compound	symmetry	system	method	remark	result
Fe3W on amorphous HfO2	-	-	ML-r2SCAN	a learned potential made the glass; this method failed a lab check	effective workfunction Φ_eff 4.10 eV
NaCuZrSeS2	Cmcm, No. 63	-	ML-r2SCAN	-	hole effective mass 0.57 m₀
BaAs3	R-3	-	ML-r2SCAN	-	high-frequency dielectric constant 10.8
SnIrSe	Pbca, No. 61	Sn(Ir), growth conditions giving the lowest defect formation energy	ML-r2SCAN+rVV10 with HSE06 band edges	further charges may be stable	defect formation energy E^f for a mid-gap Fermi level 2.59 eV